Predictions of a model fitted to DFT for possibly hypothetical materials

KAlO2 (I4/mcm); ML-r²SCAN shifted to the HSE06 gap + SOC; ordinary refractive index at 589 nm 1.62
Mg2Ta7Co6SnO9 (P42/nnm, no. 134); ML-r²SCAN; ρλ product along the best axis 21.7 ×10⁻¹⁶ Ω m²
Ir2PtZn4 (I4/mmm, no. 139); ML-r²SCAN (remark: probably metallic, and in good metals electrons carry most of the heat); minimum phonon thermal conductivity 0.88 W/mK
C12H9Cl3N2Zn (P-1, no. 2); ML-r²SCAN+rVV10; energy separation ΔE to the next valence band 0.032 eV